ML estimates for real and hypothetical materials (not simulated directly)

Calculations on Ti2AlP3 (space group P-4m2) with ML-r2SCAN meta-GGA yield an interband ε2 at 5 eV of 15.6.